sodium antimony disulfide (NaSbS2) in #15, Br_S defect, growth conditions most conducive to defect formation / ML-r²SCAN with HSE06 band edges (remark: further charges may be stable) / formation energy with Fermi level in mid gap: 0.93 eV
yttrium sulfide (Y2S3) in #62, (S_Y + Y_S) defect complex, charge: 0 / ML-r2SCAN meta-GGA / energy to exchange two nearby atoms: 6.31 eV